Learned estimates of DFT results for real and hypothetical materials (not calculations)

ML-DFT-r2SCAN gives Na4PbP2O8 in C2/m an electron effective mass m* of 1.23 m₀.
ML-DFT-r2SCAN predicts that Bi2AgO4 in P4/ncc (remark: without LO-TO splitting) has a highest-frequency Γ mode without LO–TO splitting of 566 cm-1.
ML-DFT-r2SCAN gives a dilute Cu impurity in A15 W an E_sol relative to the pure solute element of 1.23 eV.
ML-r2SCAN+rVV10 gives NbVO4F2 in P21/c a predicted Eg of 2.40 eV.
ML-DFT-r2SCAN gives MoTh4Li2I3N7 in P2_12_12_1 an ion-clamped dielectric constant of 6.09.
ML-DFT-r2SCAN predicts that a (110)-oriented Hg3ZnTe4 surface in I-42m has a surface energy of 0.18 J/m2.
ML-r2SCAN+rVV10 predicts that Co2Sn2Ba in P4/mmm has a shear modulus of 34.3 GPa.
ML-DFT-r2SCAN predicts that Ir3Sc3SiB2 in P-6m2 has a B0 of 203 GPa.
ML-r2SCAN+D3 gives amorphous As11Se89 (remark: a learned potential made the glass) a per-atom formation energy of 0.07 eV per atom.
ML-r2SCAN with HSE06 band edges predicts that the point defect O(i) in WLi2O4 in P-1 (growth conditions giving the lowest defect formation energy) (remark: further charges may be stable) has an E_form (EF at midgap) of 2.35 eV.
ML-DFT-r2SCAN gives Ta2RhPt in I4/mmm a direction-averaged coefficient of linear thermal expansion (CLTE) at room temperature of 7.3 ×10⁻⁶ K⁻¹.
ML-DFT-r2SCAN gives Sr2CoO6F in P1 a hole effective mass of 8.4 m₀.
ML-DFT-r2SCAN gives Hg3Ag3NaKF12 in Fddd a shear modulus of 15.4 GPa.
ML-DFT-r2SCAN gives Al2O3 with a CdPt metal gate, with 7 interfacial O atoms per nm² (remark: a learned potential made the glass; this method failed a lab check) an effective metal work function of 5.79 eV.
ML-r2SCAN with HSE06's shift gives amorphous Ge90Ni6Y4 oxide (remark: a learned potential made the glass; this method failed a lab check) a predicted E_Tauc of 4.65 eV.
ML-HSE06 + spin-orbit coupling predicts that In0.625Ga0.375As/AlAs0.125Sb0.875 on In0.9375Ga0.0625As(001) (remark: this method failed a lab check) has a conduction-band edge of the second layer above that of the first layer of 1.27 eV.
ML-r2SCAN+rVV10 predicts that amorphous Zr0.73Mg0.27O1.301N0.286 (remark: a learned potential made the glass) has an energy of formation ΔEf of -3.11 eV per atom.
ML-r2SCAN+rVV10 gives amorphous P13Se71S16 (remark: a learned potential made the glass) an energy of formation ΔEf of 0.06 eV per atom.
ML-r2SCAN+rVV10 predicts that MgBr2 in R-3m (remark: without LO-TO splitting) has a highest-frequency Γ mode without LO–TO splitting of 299 cm-1.
ML-r2SCAN+U predicts that Al2Ni2Ge2O9 in P-3c1 (T/K = 300) has a lattice contribution to thermal conductivity in the isotopically pure limit of 18.3 W/(m·K).
ML-r2SCAN+rVV10 predicts that monolayer SnS on Tl(10-10) has an unrelaxed work of adhesion of 0.45 J/m2.
ML-DFT-r2SCAN predicts that a film of RuO2 on AlSb(001) has an interfacial energy γ of -4.74 J/m2.
ML-DFT-r2SCAN gives TiNi on SiGe(001) an interfacial energy γ of 0.01 J/m2.
ML-r2SCANh gives RuZr15Pb16O48 in I4/mmm a predicted Eg of 1.68 eV.
ML-r2SCAN+rVV10 gives Ir(111) on top of Ta-terminated Ta2B(001) (remark: this method failed a lab check) a work of interfacial separation per unit area of 6.30 J/m2.
ML-r2SCAN+U and HSE06 gives CuSb2F12 in P-1 an ion-clamped dielectric constant of 2.16.
ML-r2SCAN+rVV10 gives amorphous 83.5Al2O3-16.5HfO2 (mol%) (remark: a learned potential made the glass) an energy of formation ΔEf of -3.28 eV per atom.
ML-DFT-r2SCAN predicts that AlIn2GeN5 in Amm2 has an electron effective mass m* of 0.267 m₀.
ML-RPBE gives a (001)-oriented PdNb4Ta5 surface in P4/mmm a N adsorption energy (RPBE) of -2.59 eV.
ML-DFT-r2SCAN gives Ti12GeW2O32 in C2 a κL (avg., isotopically pure, 300 K, r2SCAN-BTE) of 3.24 W/(m·K).
ML-r2SCAN+rVV10 predicts that bilayer TiTe (remark: this method failed a lab check) has a separation work of 0.397 J/m2.
ML-r2SCAN+rVV10 gives C3H18N9O8Ta in Pc a B0 of 24.2 GPa.